Estimated by a model fitted to DFT

compound  functional  remark  ideal work of separation [J m⁻²]
palladium(001) deposited on dinickel silicide (100)  ML-r²SCAN+rVV10  this method has passed no lab check, and failed one on pairs that react  3.82
palladium(001) deposited on scandium diboride (10$\bar{1}$1)  ML-r²SCAN+rVV10  this method has passed no lab check, and failed one on pairs that react  3.93
P63/mmc PtSn(10-10) on P4/nmm LaOF(101)  ML-r²SCAN+rVV10  this method failed a lab check: work of separation  0.65
YGe$_3$(021) (Cmcm) deposited on CaZn$_2$As$_2$(0001) (P$\bar{3}$m1)  ML-r²SCAN+rVV10  this method failed a lab check: work of separation  1.02
ruthenium diantimonide (110) (Pnnm) deposited on indium borate (10$\bar{1}$4) (R$\bar{3}$c)  ML-r²SCAN+rVV10  -  0.52
tantalum(111) (Im$\bar{3}$m) deposited on ErMg(111) (Pm$\bar{3}$m)  ML-r²SCAN+rVV10  -  3.18
CaZn$_2$P$_2$(0001) (P$\bar{3}$m1) deposited on germanium(100) (Fd$\bar{3}$m)  ML-r²SCAN+rVV10  -  0.95
cobalt(100) (Fm$\bar{3}$m) deposited on protactinium(101) (I4/mmm)  ML-r²SCAN+rVV10  -  5.45
dihafnium silicide (101) (I4/mcm) deposited on LaRh(010) (Cmcm)  ML-r²SCAN+rVV10  -  2.35
indium(101) (I4/mmm) deposited on cesium chloride (110) (Pm$\bar{3}$m)  ML-r²SCAN+rVV10  this method failed a lab check: work of separation  0.31
Nb$_3$Te(111) (Pm$\bar{3}$n) deposited on Cu$_2$SnTe$_3$(101) (Imm2)  ML-r²SCAN+rVV10  -  2.75
Pm-3m Fe4N(111) on C2/c CaAl4O7(100)  ML-r²SCAN+rVV10  this method failed a lab check: work of separation  1.52
divanadium carbide (010) (Pbcn) deposited on tellurium dioxide (101) (P4$_1$2$_1$2)  ML-r²SCAN+rVV10  this method failed a lab check: work of separation  3.62
TmTl(110) (Pm$\bar{3}$m) deposited on molybdenum dioxide (100) (P4$_2$/mnm)  ML-r²SCAN+rVV10  -  2.38
BaAg$_5$(0001) (P6/mmm) deposited on Mo$_3$Al$_2$C(100) (P4$_1$32)  ML-r²SCAN+rVV10  -  2.39
magnesium(0001) (P6$_3$/mmc) deposited on lead telluride (100) (Fm$\bar{3}$m)  ML-r²SCAN+rVV10  this method failed a lab check: work of separation  0.77